Estimated by a model fitted to DFT

film of hexagonal niobium gallium carbide (0001) on matlockite-type lead fluorobromide (001) by ML-r2SCAN+rVV10 (remark: this method failed a lab check: work of separation) => interface separation energy 1.17 J m⁻²
film of hexagonal niobium gallium carbide (0001) on rhombohedral zinc metastannate (11-20) by ML-r2SCAN+rVV10 (remark: this method failed a lab check: work of separation) => interface separation energy 4.2 J m⁻²
film of α-Po (100) on cubic tantalum nitride (100) by ML-r2SCAN+rVV10 => interface separation energy 1.17 J m⁻²
film of cubic LiZn (110) on tetragonal cadmium germanium arsenide (101) by ML-r2SCAN+rVV10 (remark: this method failed a lab check: work of separation) => interface separation energy 1.29 J m⁻²
film of rhombohedral NaRhO<sub>2</sub> (0001) on orthorhombic lead(II) oxide (100) by ML-r2SCAN+rVV10 => interface separation energy 0.49 J m⁻²
Pt3Sn(111) on CaMoO4(001) (scheelite structure) by ML-r2SCAN+rVV10 (remark: this method failed a lab check: a work of adhesion's change between two substrates) => work of interfacial separation per unit area 0.56 J m⁻²
Al-ended 211 MAX-type vanadium aluminum carbide (0001)/iron (110) interface by ML-r2SCAN+rVV10 (remark: this method has passed no lab check, and failed one on pairs that react) => work of interfacial separation per unit area 4.09 J m⁻²
film of B2 TiRe (100) on tetragonal barium calcium tungstate (001) by ML-r2SCAN+rVV10 (remark: this method failed a lab check: work of separation) => interface separation energy 3 J m⁻²
film of cubic MgAu (111) on hexagonal tungsten diboride (0001) by ML-r2SCAN+rVV10 => interface separation energy 3.11 J m⁻²
ζ-Fe2N-type ditungsten carbide (101)/calcium (111) interface by ML-r2SCAN+rVV10 (remark: this method has passed no lab check, and failed one on pairs that react) => work of interfacial separation per unit area 2.48 J m⁻²
film of cubic cobalt disilicide (110) on cubic gallium nitride (110) by ML-r2SCAN+rVV10 (remark: this method failed a lab check: work of separation) => interface separation energy 2.22 J m⁻²
film of foordite tin niobate (100) on hexagonal tungsten disulfide (0001) by ML-r2SCAN+rVV10 => interface separation energy 0.22 J m⁻²
P21 HfZrO4(10-2) [ferroelectric hafnia (210)] on Pnnm RuP2(010) by ML-r2SCAN+rVV10 => interface separation energy 1.23 J m⁻²
film of cubic Mo<sub>3</sub>Ga (111) on orthorhombic LaOS (110) by ML-r2SCAN+rVV10 (remark: this method failed a lab check: work of separation) => interface separation energy 2.52 J m⁻²
film of monoclinic molybdenum dioxide (10-1) on hexagonal silver cobalt oxide (0001) by ML-r2SCAN+rVV10 (remark: this method failed a lab check: work of separation) => interface separation energy 1.27 J m⁻²
film of cubic zirconium dodecaboride (100) on orthorhombic AlGaN<sub>2</sub> (100) [wurtzite (11-20)] by ML-r2SCAN+rVV10 (remark: this method failed a lab check: work of separation) => interface separation energy 3.45 J m⁻²
Pnma Pd3B(010) on P63mc MoN(11-20) by ML-r2SCAN+rVV10 => interface separation energy 3.53 J m⁻²
Fm-3m BaF2(110) on I-42d AgGaS2(101) by ML-r2SCAN+rVV10 => interface separation energy 0.45 J m⁻²
film of hexagonal PtSn (10-10) on delafossite PtCoO<sub>2</sub> (01-12) by ML-r2SCAN+rVV10 => interface separation energy 1.52 J m⁻²
film of cubic ErAuSn (110) on X<sub>1</sub>-La<sub>2</sub>SiO<sub>5</sub> (010) by ML-r2SCAN+rVV10 => interface separation energy 1.45 J m⁻²
film of cubic TbNiSb (100) on PbFCl-type barium hydride bromide (001) by ML-r2SCAN+rVV10 => interface separation energy 0.84 J m⁻²
film of cubic beryllium sulfide (110) on monoclinic HgCdO<sub>2</sub> (100) by ML-r2SCAN+rVV10 => interface separation energy 1.07 J m⁻²
film of tantalum nitride (11-20) (P-6m2) on cubic ruthenium aluminide (100) by ML-r2SCAN+rVV10 => interface separation energy 5.5 J m⁻²
film of orthorhombic SrNbO<sub>3</sub> (010) on antifluorite diiridium phosphide (100) by ML-r2SCAN+rVV10 => interface separation energy 4.04 J m⁻²
film of hexagonal titanium (0001) on hexagonal pentatitanium trisilicide (10-11) by ML-r2SCAN+rVV10 => interface separation energy 4.07 J m⁻²
film of hexagonal Ru<sub>2</sub>B<sub>3</sub> (10-12) on anti-ThCr2Si2-type Gd<sub>2</sub>BiO<sub>2</sub> (101) by ML-r2SCAN+rVV10 => interface separation energy 2.25 J m⁻²
P4/nmm HfSiS(001) on Pm-3m K3AuO(110) by ML-r2SCAN+rVV10 (remark: this method failed a lab check: work of separation) => interface separation energy 0.32 J m⁻²
film of tetragonal iron platinum (101) on rhombohedral CaMgC<sub>2</sub>O<sub>6</sub> (10-11) by ML-r2SCAN+rVV10 (remark: this method failed a lab check: work of separation) => interface separation energy 0.52 J m⁻²
film of cubic Cu<sub>3</sub>Au (110) on tetragonal strontium molybdate (001) by ML-r2SCAN+rVV10 (remark: this method failed a lab check: work of separation) => interface separation energy 0.89 J m⁻²
film of cubic CoGa (110) on cubic lithium sulfide (111) by ML-r2SCAN+rVV10 (remark: this method failed a lab check: work of separation) => interface separation energy 0.49 J m⁻²
Pnma PrScO3(100) on Fd-3m Si(110) by ML-r2SCAN+rVV10 => interface separation energy 1.87 J m⁻²
film of trigonal SrMg<sub>2</sub>N<sub>2</sub> (10-11) on orthorhombic tin monosulfide (100) by ML-r2SCAN+rVV10 => interface separation energy 0.52 J m⁻²